Machine-learning estimates, not calculations

* 4H-SiC (P63mc), B-on-C substitution in the first coordination shell of Sn at a site normally held by C: surrogate HSE06 complex binding energy with E_F at the conduction band's bottom 0.12 eV
* ZB GaAs, nearest-neighbor pair of phosphorus at an arsenic site and chlorine on the arsenic site: ML-predicted HSE06 energy lowering upon pairing, Cl_As(+2) + P_As(0) → Cl_As–P_As(+2) 0.03 eV
* monoclinic ZrO2, nearest-neighbour configuration of the Ga-on-O substitution and La on the Zr sublattice: surrogate HSE06 (remark: shallow levels aren't counted) thermodynamic charge transition level (+2/0) from the valence band 2.9 eV
* monoclinic HfO2, Al in place of one Hf atom paired with an extra, interstitial O atom: surrogate HSE06 (remark: shallow levels aren't counted) ε(+2/+1) − E_V 0.38 eV
* zinc-blende SiGe, Pd on Ge's site next to interstitial K, an ordered alloy: estimated HSE06 Fermi-level-dependent binding energy at the valence band's top 0.17 eV
* wurtzite AlN (P63mc), interstitial C atom paired with the Zr_Al substitutional defect at nearest-neighbour distance: estimated HSE06 binding energy associated with Zr_Al(+1) + C_i(+4) → Zr_Al–C_i(+5) -1.99 eV
* HfZrO4 (Pc), nearest-neighbour pair of a single Sc atom replacing Hf and the W_Hf substitutional defect, an ordered alloy: ML-HSE06 charge-conserving binding energy for Sc_Hf(-1) + W_Hf(0) → Sc_Hf–W_Hf(-1) 0.02 eV
* silicon, Mg_Si-Zn_Si complex: ML-predicted HSE06 neutral-state association energy 1.91 eV
* h-BN (P63/mmc), O_N-Ni_i complex: surrogate HSE06 reaction energy gain for O_N(0) + Ni_i(-1) → O_N–Ni_i(-1) 3.03 eV
* diamond, single Ni interstitial with the H interstitial as its nearest neighbour: ML-predicted HSE06 binding energy of the pair in charge state -1 1.31 eV
* wurtzite GaN (P63mc), interstitial F next to interstitial Fe: ML-estimated HSE06 (remark: shallow levels aren't counted) transition level above valence band (+2/+1) 0.48 eV
* β-Ga2O3, extra, interstitial hydrogen atom beside substitutional iodine on the oxygen sublattice: ML-HSE06 binding energy (positive if they attract) (I_O(+2) + H_i(+1) → I_O–H_i(+3)) -0.58 eV